These calculated values have been blurred a little, so none is exact.

We consider the Si/Si0.75Ge0.25(001) heterostructure with C replacing an interfacial Ge or Si atom (1.66·10¹⁴ at./cm²) (remark: the alloy is an ordered stand-in), for which the approximate DFT-HSE06 energy relative to the main interface site (in place of Ge, in the interior of Si0.75Ge0.25) is 0.05 eV.
Applied to the fluorine-vacancy pair (FO–VO) in monoclinic zirconia (P21/c, monoclinic), approximate DFT-HSE06 gives the binding energy (positive if they attract) (between neutral defects) as about 0.13 eV.
If you need the transition level above valence band (0/-2) for F on O's site next to Mg on Al's site in alpha-Al2O3 (R-3c), approximate DFT-HSE06 gives 8.1 eV.
In this work, the segregation energy (from the interior of Ge) for the Ge/Si(110) heterostructure with an interfacial Ge or Si atom replaced by P (1.59·10¹⁴ at./cm²) at the approximate DFT-r2SCAN level is about -0.12 eV.
In the approximate DFT-HSE06 description of the aluminum-sulfur pair (AlC–SC) in cubic diamond (carbon), the transition level above valence band (0/-1) is 4.9 eV.
With approximate DFT-HSE06, the metastable transition level below conduction band (0/-1) for Sn on Hf's site next to Sr on Hf's site in monoclinic HfO2 (P21/c) (remark: the host may rearrange around Sn_Hf–Sr_Hf(0)) is about 4.37 eV.
We report the approximate DFT-r2SCAN migration barrier (within the (0 0 1) plane) for interstitial silicon diffusion in tetragonal tin monoxide (P4/nmm, tetragonal, neutral charge state) (remark: In r2SCAN a form with the displaced host atom further from the guest, or the host further rearranged, lies up to 0.2 eV below the lowest compact form; In r2SCAN, at the lowest form, the triplet lies only +0.07 eV from the closed shell before it relaxes, and no path was calculated in it) as 2.2 eV.
Method: approximate PBE0; property: binding energy (positive if they attract) (F_O(+1) + N_O(+3) → F_O–N_O(+4)); structure: the fluorine-nitrogen pair (FO–NO) in c-indium oxide; value: about -1.08 eV.
We report the approximate DFT-r2SCAN conduction band offset (Si0.5Ge0.5 less Si) for the interface of Si0.5Ge0.5 on Si(111) (remark: the alloy is an ordered stand-in) as 0.1 eV.
Q: What is the approximate r2SCAN+rVV10 with HSE06 band edges conduction offset (film less substrate) for an orthorhombic PbO(100)/cubic Na2Se(111) stack? A: -1.05 eV.
The approximate DFT-HSE06 migration barrier (along [0 0 1]) for interstitial boron diffusion in α-quartz silica (P3221, trigonal, 3+ charge state) is about 0.67 eV.
With exchange and correlation described by approximate DFT-HSE06, the binding energy (positive if they attract) (Fermi level at mid-gap) for the lithium-vacancy pair (LiZn–VO) in wurtzite zinc oxide (remark: Li_Zn probably holds its hole too weakly here) is 1.6 eV.
Going by approximate DFT-r2SCAN, the segregation energy (from the interior of Si0.5Ge0.5) for H as an interstitial at the interface of Si0.5Ge0.5 on Si(001) (0.84×10¹⁴ per cm²) (remark: the alloy is an ordered stand-in) should be -0.2 eV.
The approximate DFT-r2SCAN value of the segregation energy (from the interior of In0.5Al0.5As) for N in place of As or P at the interface of In0.5Al0.5As on InP(001) (0.72×10¹⁴ per cm²) is 0.20 eV.
If you need the electron barrier from the lower sheet into the upper for MoSe2 on antimonene, approximate r2SCAN+rVV10 with HSE06 band edges gives about -0.24 eV.
What does approximate DFT-r2SCAN give for the segregation energy (from the interior of Si) of Si0.5Ge0.5 on (110) Si with N substitution for either Ge or Si at the interface (1.19·10¹⁴ at./cm²) (remark: another sort of site lies lower; the alloy is an ordered stand-in)? about -0.08 eV.
